Estimates, from a fitted model

Each compound, then its ML-estimated average volume per atom [Å³]
AsC6F15 = 13.2
Na3GaN2 = 14.4
GdPt2Ge = 18.5
Ta3BrO7 = 14.6
Tl2RbCrF6 = 17.7
GaBO = 12.2
Ba2FeH6 = 13.6
LiYCr4O8 = 10.4
Sr3BAs3 = 28
Ag2Ge0.9Sn0.1S3 = 22
CdH10Pt10Cl4O2 = 13.7
MnGa2H16C4N4O4 = 9.2
C6H3O3NCl0.6Br1.4 = 13.4
SiH2 = 14.5
ZrPH9Ge2N2O5 (P21/c, #14) = 10.6
As2BaF12 = 14.8
Cs2CaP2O7 = 16.7
Zn2TeO3F2 = 12.7
Rb3Li3Nb8P5O35 = 13.8
CsBeO = 24
CrSbH4NO4F = 10.4
EuMo2O9 = 15.7
CaCu3SiC3 = 13.0
NaLaTe2O6 = 16.1
Sm5Pd3O13 = 12.9
NdSiSbO6 = 12.4
MgMnS2O6 = 12.9
MnAsH6C4N2F5 = 11.4
LaTaBr8 = 33
K2BaW2O8 = 17.1
Ni2Sn = 13.5
HN3ClSe = 16.3